# Values estimated by a neural network (not first-principles results)

Formula  Symmetry  Theory  DOS at the Fermi level [per eV per atom]
tetragonal Nb3SiO  P4/nbm  ML-DFT (r2SCAN)  0.524
orthorhombic Sc6Sr5Bi  Cmmm  ML-DFT (r2SCAN)  0.79
orthorhombic La3Sc9Zn2In2  Pmma  ML-DFT (r2SCAN)  0.83
cubic Sc3TaC4  Pm-3m  ML-DFT (r2SCAN)  0.358